# Surrogate-model predictions for possibly hypothetical materials

Crystal & Space group & Case & Functional & Remark & Result \\
\hline
film of cubic GaSb (100) on tetragonal ZnGa$_{2}$Te$_{4}$ (100) & - & - & ML-r2SCAN+rVV10 with HSE06 band edges & - & VBO (film − the substrate) 0.56 eV \\
trigonal AlGaTi & No. 164 & - & ML-r2SCAN+rVV10 & - & incompressibility 114 GPa \\
Al$_{0.6875}$Ga$_{0.3125}$As$_{0.9375}$Sb$_{0.0625}$/AlAs$_{1-x}$Sb$_{x}$ (x = 0.3125) interface on a (001) InAs$_{0.8125}$Sb$_{0.1875}$ substrate & - & - & ML-HSE06 + spin-orbit coupling & this method failed a lab check & VBO (first layer − the second layer) 0.04 eV \\
orthorhombic Tm$_{3}$Ni$_{4}$Si$_{4}$ & No. 71 & (100) face & ML-r²SCAN & - & γ$_{surf}$ 1.91 J/m² \\
amorphous Si75Zr13Ca12 oxide & - & - & ML-r2SCAN+rVV10 & a learned potential made the glass & dens. 2.72 g cm⁻³ \\
rhombohedral Sr$_{2}$ZrTiO$_{6}$ & No. 146 & - & ML-HSE & - & estimated band-gap energy 4.62 eV \\
In$_{x}$Ga$_{1-x}$Sb (x = 0.25)/InP interface on a (001) InP substrate & - & - & ML-HSE06 + spin-orbit coupling & this method failed a lab check & CBO (second layer − the first layer) -0.37 eV \\
orthorhombic SrHfO$_{3}$ (010) covered by cubic ScSb (100) & - & - & ML-r2SCAN+rVV10 & this method failed a lab check & W$_{sep}$ 1.40 J/m² \\